Surrogate-model predictions

a hexagonal Cr₂AlC (0001)/trigonal HfS₂ (0001) stack was studied in ML-predicted r2SCAN+rVV10 (remark: this method failed a lab check: work of separation), where its work per unit area to separate the interface into two free surfaces equals 1.69 J/m2. Pnma SrCaGe(001) on P21/m Y2S3(10-1) was studied in ML-predicted r2SCAN+rVV10, where its work per unit area to separate the interface into two free surfaces equals 0.87 J/m2. Ce (001) in contact with LaGaO₃ (010) was studied in ML-predicted r2SCAN+rVV10 (remark: this method failed a lab check: a work of adhesion's change between two substrates), where its reversible work per unit area to separate the interface into two free surfaces equals 3.75 J/m2. Within ML-predicted r2SCAN+rVV10, a fcc Cu (111)/pyrite-type PdSb₂ (100) stack is found to have a work per unit area to separate the interface into two free surfaces of 1.88 J/m2. Im-3m Mo(110) on Cmc21 Cs2Se3(010) was studied in ML-predicted r2SCAN+rVV10 (remark: this method failed a lab check: work of separation), where its work per unit area to separate the interface into two free surfaces equals 1.57 J/m2. Within ML-predicted r2SCAN+rVV10, a hexagonal Cd (101̄1)/B₂₇-TiB (001) stack is found to have a work per unit area to separate the interface into two free surfaces of 2.59 J/m2. a rhombohedral PdCoO₂ (011̄5)/hexagonal Pm (0001) stack was studied in ML-predicted r2SCAN+rVV10, where its work per unit area to separate the interface into two free surfaces equals 4.12 J/m2. Within ML-predicted r2SCAN+rVV10, a hexagonal TaSi₂ (101̄0)/tetragonal MoO₂ (001) stack is found to have a work per unit area to separate the interface into two free surfaces of 2.79 J/m2. a rhombohedral LaCuO₂ (011̄2)/monoclinic Y₂Si₂O₇ (010) stack was studied in ML-predicted r2SCAN+rVV10, where its work per unit area to separate the interface into two free surfaces equals 1.1 J/m2. a tetragonal MnGa (001)/tetragonal CuInSe₂ (101) stack was studied in ML-predicted r2SCAN+rVV10 (remark: this method failed a lab check: work of separation), where its work per unit area to separate the interface into two free surfaces equals 2.1 J/m2. Within ML-predicted r2SCAN+rVV10, a tetragonal Ni₃P (101)/rhombohedral RbTbSe₂ (0001) stack (remark: this method failed a lab check: work of separation) is found to have a work per unit area to separate the interface into two free surfaces of 0.54 J/m2. Within ML-predicted r2SCAN+rVV10, a delafossite PtCoO₂ (0001)/fcc Cu (110) stack is found to have a work per unit area to separate the interface into two free surfaces of 4.79 J/m2. a cubic V₃Sb (110)/rhombohedral CsGeI₃ (112̄0) stack was studied in ML-predicted r2SCAN+rVV10 (remark: this method failed a lab check: work of separation), where its work per unit area to separate the interface into two free surfaces equals 2.25 J/m2. an orthorhombic PtSi (011)/hexagonal MoSe₂ (0001) stack was studied in ML-predicted r2SCAN+rVV10 (remark: this method failed a lab check: work of separation), where its work per unit area to separate the interface into two free surfaces equals 0.65 J/m2. a monoclinic CuAl (001)/trigonal BaMg₂As₂ (0001) stack was studied in ML-predicted r2SCAN+rVV10 (remark: this method failed a lab check: work of separation), where its work per unit area to separate the interface into two free surfaces equals 1.58 J/m2. Within ML-predicted r2SCAN+rVV10, a monoclinic Y₂MoO₆ (100)/tetragonal CuBSe₂ (101) stack is found to have a work per unit area to separate the interface into two free surfaces of 0.85 J/m2. Within ML-predicted r2SCAN+rVV10, Fe (110) in contact with Ti-ended Ti₂GaC (0001) (remark: this method has passed no lab check, and failed one on pairs that react) is found to have a reversible work per unit area to separate the interface into two free surfaces of 4.83 J/m2. Within ML-predicted r2SCAN+rVV10, Pbcn W2C(101) on Pm-3n Mo3Ga(111) is found to have a work per unit area to separate the interface into two free surfaces of 5.3 J/m2. an orthorhombic Ir₂Si (001)/zircon-type ZrSiO₄ (110) stack was studied in ML-predicted r2SCAN+rVV10 (remark: this method failed a lab check: work of separation), where its work per unit area to separate the interface into two free surfaces equals 0.9 J/m2. a tetragonal TiAlN₂ (110) [rock salt (100)]/hexagonal MoN (101̄0) stack was studied in ML-predicted r2SCAN+rVV10, where its work per unit area to separate the interface into two free surfaces equals 3.06 J/m2. Within ML-predicted r2SCAN+rVV10, a tetragonal YSi₂ (001)/cubic Sc₃InN (100) stack is found to have a work per unit area to separate the interface into two free surfaces of 2.45 J/m2. Within ML-predicted r2SCAN+rVV10, Fm-3m K2PtCl6(100) on P213 OsSi(100) is found to have a work per unit area to separate the interface into two free surfaces of 1.12 J/m2. Within ML-predicted r2SCAN+rVV10, a cubic RhSi (100)/MoSi2-type TaNi₂ (001) stack is found to have a work per unit area to separate the interface into two free surfaces of 3.92 J/m2. Within ML-predicted r2SCAN+rVV10, Al (001) in contact with Ca-ended CaSnO₃ (010) (remark: this method failed a lab check: a work of adhesion's change between two substrates) is found to have a reversible work per unit area to separate the interface into two free surfaces of 1.4 J/m2. P6222 TaGe2(10-10) on Aea2 Si2CN4(100) was studied in ML-predicted r2SCAN+rVV10 (remark: this method failed a lab check: work of separation), where its work per unit area to separate the interface into two free surfaces equals 1.97 J/m2. Within ML-predicted r2SCAN+rVV10, Pm-3m YZn(110) on F-43m BN(100) (remark: this method failed a lab check: work of separation) is found to have a work per unit area to separate the interface into two free surfaces of 2.97 J/m2. Im-3m W(110) on P-3m1 SnS2(0001) was studied in ML-predicted r2SCAN+rVV10 (remark: this method failed a lab check: work of separation), where its work per unit area to separate the interface into two free surfaces equals 3 J/m2. a hexagonal Nb₅N₆ (101̄2)/cubic Ir (100) stack was studied in ML-predicted r2SCAN+rVV10, where its work per unit area to separate the interface into two free surfaces equals 3.47 J/m2. Within ML-predicted r2SCAN+rVV10, a rhombohedral RbHoSe₂ (101̄4)/orthorhombic MgGeN₂ (010) stack is found to have a work per unit area to separate the interface into two free surfaces of 0.78 J/m2. Within ML-predicted r2SCAN+rVV10, a CsCl-type YbIn (110)/hexagonal HfB₂ (112̄0) stack is found to have a work per unit area to separate the interface into two free surfaces of 2.82 J/m2. Fm-3m LaH2(111) on Fm-3m CaF2(111) was studied in ML-predicted r2SCAN+rVV10 (remark: this method failed a lab check: work of separation), where its work per unit area to separate the interface into two free surfaces equals 1.03 J/m2. a thortveitite-type In₂Si₂O₇ (010)/cubic Cs₂PtCl₆ (111) stack was studied in ML-predicted r2SCAN+rVV10, where its work per unit area to separate the interface into two free surfaces equals 0.57 J/m2.